Machine-learning estimates, not calculations

ML-predicted r2SCAN+rVV10 predicts that CuPd(110) on Ta-ended TaB2(0001) (aluminium diboride structure) (remark: this method has passed no lab check, and failed one on pairs that react) has a work of separation of 4.85 J m-2.
ML-predicted r2SCAN+rVV10 predicts that TbMg(100) [Pm-3m] on an Ag2O(100) [Pn-3m] substrate (remark: this method failed a lab check: work of separation) has a work of separation of 4.74 J m-2.
ML-predicted r2SCAN+rVV10 predicts that MoC(11-20) [P-6m2] on a Rh(111) [Fm-3m] substrate has a work of separation of 4.75 J m-2.
ML-predicted r2SCAN+rVV10 predicts that HoRh(100) [Pm-3m] on a TiSb2(110) [I4/mcm] substrate has a work of separation of 3.16 J m-2.
ML-predicted r2SCAN+rVV10 predicts that P6/mmm YB2(11-20) on Cmcm NbB(001) has a work of separation of 3.56 J m-2.
ML-predicted r2SCAN+rVV10 predicts that CuAl2(211) [I4/mcm] on a SrSb2O6(10-11) [P-31m] substrate (remark: this method failed a lab check: work of separation) has a work of separation of 2.06 J m-2.
ML-predicted r2SCAN+rVV10 gives Ni3Sn4(001) [C2/m] on a SrF2(110) [Fm-3m] substrate (remark: this method failed a lab check: work of separation) a work of separation of 0.43 J m-2.
ML-predicted r2SCAN+rVV10 predicts that VTc(110) [Pm-3m] on a Fe3O4(110) [Fd-3m] substrate has a work of separation of 3.67 J m-2.
ML-predicted r2SCAN+rVV10 gives IrGe(001) [Pnma] on a ZnSe(110) [F-43m] substrate (remark: this method failed a lab check: work of separation) a work of separation of 0.87 J m-2.
ML-predicted r2SCAN+rVV10 predicts that Pnnm CaBr2(110) on F-43m ScPtSb(110) has a work of separation of 0.58 J m-2.
ML-predicted r2SCAN+rVV10 gives Th(110) [Fm-3m] on a RuP2(101) [Pnnm] substrate (remark: this method failed a lab check: work of separation) a work of separation of 3.39 J m-2.
ML-predicted r2SCAN+rVV10 gives Ag(111) [Fm-3m] on a SrN6(113) [Fddd] substrate (remark: this method failed a lab check: work of separation) a work of separation of 0.48 J m-2.
ML-predicted r2SCAN+rVV10 gives the Al(001)/La2SiO5(100) (X1 oxyorthosilicate structure) interface (remark: this method failed a lab check: a work of adhesion's change between two substrates) a work of separation of 0.92 J m-2.
ML-predicted r2SCAN+rVV10 gives Tc(10-10) [P6_3/mmc] on a 4H SiC(10-10) substrate (remark: this method failed a lab check: work of separation) a work of separation of 3.7 J m-2.
ML-predicted r2SCAN+rVV10 gives Mg(0001) on HfO2(100) (polar orthorhombic hafnia structure) (remark: this method failed a lab check: a work of adhesion's change between two substrates) a work of separation of 0.95 J m-2.
ML-predicted r2SCAN+rVV10 gives Ir3Si4(100) [Pnma] on a Cu2ZnGeSe4(001) [I-42m] substrate (remark: this method failed a lab check: work of separation) a work of separation of 1.23 J m-2.
ML-predicted r2SCAN+rVV10 gives HfB2(0001) [P6/mmm] on a TiH2(112) [I4/mmm] substrate a work of separation of 3.35 J m-2.
ML-predicted r2SCAN+rVV10 gives ScPt(111) [Pm-3m] on a Nb4AlC3(0001) [P6_3/mmc] substrate a work of separation of 3.54 J m-2.
ML-predicted r2SCAN+rVV10 gives Fm-3m Ir(100) on I4/mmm Bi2O2Te(112) (remark: this method failed a lab check: work of separation) a work of separation of 2.47 J m-2.
ML-predicted r2SCAN+rVV10 gives NiS(11-20) [R3m] on a CoSi(110) [P2_13] substrate a work of separation of 1.77 J m-2.
ML-predicted r2SCAN+rVV10 predicts that SiTe2(10-10) [P-3m1] on a TiGa3(112) [I4/mmm] substrate has a work of separation of 1.1 J m-2.
ML-predicted r2SCAN+rVV10 gives MoP(10-10) [P-6m2] on a Mg2Ge(110) [Fm-3m] substrate (remark: this method failed a lab check: work of separation) a work of separation of 1.67 J m-2.
ML-predicted r2SCAN+rVV10 predicts that I4/mcm Zr2Ni(110) on Fm-3m Ir(111) has a work of separation of 5.76 J m-2.
ML-predicted r2SCAN+rVV10 gives P63/mmc WSe2(0001) on F-43m GaN(110) a work of separation of 0.41 J m-2.
ML-predicted r2SCAN+rVV10 predicts that Nb2Se(100) [C2/m] on a SnTe(100) [Fm-3m] substrate (remark: this method failed a lab check: work of separation) has a work of separation of 1.17 J m-2.
ML-predicted r2SCAN+rVV10 gives NbAs2(001) [C2/m] on a PdS(110) [P4_2/m] substrate (remark: this method failed a lab check: work of separation) a work of separation of 2.56 J m-2.
ML-predicted r2SCAN+rVV10 predicts that K(100) [Im-3m] on a Co(111) [Fm-3m] substrate has a work of separation of 0.94 J m-2.
ML-predicted r2SCAN+rVV10 predicts that YGe(111) [Cmcm] on a ScAlN2(010) [Pmc2_1] [wurtzite (10-10)] substrate (remark: this method failed a lab check: work of separation) has a work of separation of 1.7 J m-2.
ML-predicted r2SCAN+rVV10 gives SrRuO3(100) [Pnma] on a Ta3AlC2(0001) [P6_3/mmc] substrate a work of separation of 3.48 J m-2.
ML-predicted r2SCAN+rVV10 gives the Sc(0001)/RuB2(210) (ruthenium diboride structure) interface (remark: this method has passed no lab check, and failed one on pairs that react) a work of separation of 4.38 J m-2.
ML-predicted r2SCAN+rVV10 gives CoGa3(111) [P4_2/mnm] on a KDyS2(10-14) [R-3m] substrate (remark: this method failed a lab check: work of separation) a work of separation of 0.86 J m-2.
ML-predicted r2SCAN+rVV10 gives InTe(100) [Fm-3m] on a Ta2Se3(10-1) [P2_1/m] substrate a work of separation of 0.47 J m-2.